{"formula": "Ag₂F(10-10)/hexagonal MoS₂(0001) stack", "xc": "ML-r²SCAN+rVV10", "remark": "this method failed a lab check", "work of separation per unit area [J/m^2]": 0.60}
{"formula": "SrO(100)/Hf(10-11) stack", "xc": "ML-r²SCAN+rVV10", "remark": "this method failed a lab check", "work of separation per unit area [J/m^2]": 1.64}
{"formula": "AgAlS₂(101)/ZnAl₂O₄(110) stack", "xc": "ML-r²SCAN+rVV10", "remark": "this method failed a lab check", "work of separation per unit area [J/m^2]": 1.58}
{"formula": "R3c ZnSnO3(11-20) on Pnma Sb2S3(100)", "xc": "ML-r²SCAN+rVV10", "remark": "this method failed a lab check", "work of separation per unit area [J/m^2]": 0.73}
{"formula": "TiAlN₂(001) [rock salt (100)]/4H SiC(10-10) stack", "xc": "ML-r²SCAN+rVV10", "remark": "this method failed a lab check", "work of separation per unit area [J/m^2]": 2.77}
{"formula": "P4132 Nb3Al2C(110) on Fd-3m Fe3O4(110)", "xc": "ML-r²SCAN+rVV10", "remark": "this method failed a lab check", "work of separation per unit area [J/m^2]": 3.10}
{"formula": "Na(100)/PaIr₃(111) stack", "xc": "ML-r²SCAN+rVV10", "remark": "this method failed a lab check", "work of separation per unit area [J/m^2]": 1.42}
{"formula": "Sb₂Te(0001)/cubic CuI(110) stack", "xc": "ML-r²SCAN+rVV10", "remark": "this method failed a lab check", "work of separation per unit area [J/m^2]": 0.24}
{"formula": "K₃P(10-10)/Cs₂PtC₂(10-10) stack", "xc": "ML-r²SCAN+rVV10", "remark": "this method failed a lab check", "work of separation per unit area [J/m^2]": 0.45}
{"formula": "Nb₂Se₃(10-1)/AlF₃(10-14) stack", "xc": "ML-r²SCAN+rVV10", "remark": "this method failed a lab check", "work of separation per unit area [J/m^2]": 0.40}
{"formula": "W₂B(211)/InP(111)A stack, lattice match 2", "xc": "ML-r²SCAN+rVV10", "remark": "this method failed a lab check", "work of separation per unit area [J/m^2]": 2.70}
{"formula": "Ge₂Sb₂Te₅(0001)/LaTaO₄(011) stack, lattice match 2", "xc": "ML-r²SCAN+rVV10", "remark": "this method failed a lab check", "work of separation per unit area [J/m^2]": 0.29}